Sc2GeO5 (P21/c) by ML-DFT-r2SCAN → centre of the most intense infrared absorption band 539 1/cm
LiAuF$_{4}$ (C2/c), S$_{F}$ by ML-r2SCAN with HSE06 band edges (remark: further charges may be stable) → charge-state transition level (+1/0) under the CBM 2.46 eV
Fe$_{13}$Be$_{3}$ (P4/mmm) by ML-DFT-r2SCAN → second-order elastic constant C$_{12}$ 140 GPa
TiTe$_{2}$(0001) (P$\bar{3}$m1) deposited on SrMg$_{2}$As$_{2}$(0001) (P$\bar{3}$m1) by ML-r2SCAN+rVV10 → interface dipole potential 0.94 eV